Estimates, from a fitted model

Columns: ML-estimated band gap [electron volts]; ML-estimated θ_D [K]
MnSr$_2$Ge$_2$N$_6$O = 2.27 401
GaLaTeO$_6$ = 4.56 436
P$_2$Au = 1.04 284
Ta$_2$O$_{13}$Se$_4$ = 4.42 265
TeWO4 = 2.93 268
PClF6 = 5.09 189
Sr$_2$GeS$_4$ = 3.11 255
CdTe0.77S0.23 = 1.47 164
Cu$_3$CaSi$_4$O$_{12}$ = 2.92 637
NaIn2AsSe2 = 1.59 184
La$_{1.24}$Bi$_{0.76}$MnSe$_2$O$_2$ = 0.93 238
Cd$_3$Li$_{15}$SbAs$_6$ = 1.33 345
Ag$_2$Al$_2$La$_2$S$_3$Br$_8$ = 3.33 171
Gd$_2$Ti$_2$Se$_2$O$_5$ = 1.17 347
V0.15TeW0.85Se = 0.64 184
Ga$_3$Cs$_3$Ge$_7$Se$_{20}$ = 2.27 180
CeSeF = 2.07 296
ZnBTe3 = 1.43 196
Ga$_3$Ca$_4$Na$_4$Cl$_3$O$_{18}$ = 5.63 412
PrSb0.04N0.96O = 1.79 374
Ca$_2$KAs$_3$O$_{10}$ = 4.80 390
Ba$_2$GeO$_4$ = 5.10 315
VYbS$_4$ = 1.17 254
POsS$_{0.25}$N$_{0.75}$ = 1.62 458